Machine-learning estimates for real and hypothetical materials (not calculations)

Task: estimate the ML-r²SCAN+rVV10 result for a film of BeF2(10-10) [P3_121] on ZnAs2(100) [P2_1/c] (remark: this method failed a lab check).
Answer: work of separation 0.6 J/m²

Q: What does ML-r²SCAN+rVV10 give for a film of MoP(10-11) [P-6m2] on CuScO2(10-10) [P6_3/mmc] (remark: this method failed a lab check)?
A: The work of separation is 1.5 J/m².

Task: estimate the ML-r²SCAN+rVV10 result for a film of CdZnTe2(100) [P-4m2] [zincblende (110)] on Ga4GeO8(001) [C2/m] (remark: this method failed a lab check).
Answer: work of separation 0.7 J/m²

Q: What does ML-r²SCAN+rVV10 give for a film of CuAl2(211) [I4/mcm] on ZrO2(111) [Fm-3m] (remark: this method failed a lab check)?
A: The work of separation is 1.1 J/m².

Q: What does ML-r²SCAN+rVV10 give for Fm-3m TaC(100) on Cmmm Ta5B6(111) (remark: this method failed a lab check)?
A: The work of separation is 3.4 J/m².

Q: What does ML-r²SCAN+rVV10 give for a film of NaAlF4(010) [Cmcm] on Ag2BaSnSe4(001) [I222] (remark: this method failed a lab check)?
A: The work of separation is 0.2 J/m².

Task: estimate the ML-r²SCAN+rVV10 result for Fm-3m TiN(100) on R-3 ZnPdF6(01-12) (remark: this method failed a lab check).
Answer: work of separation 3.5 J/m²

Q: What does ML-r²SCAN+rVV10 give for a film of Nd(0001) [P6_3/mmc] on YOF(0001) [R-3m], coincidence cell 2 (remark: this method failed a lab check)?
A: The work of separation is 0.6 J/m².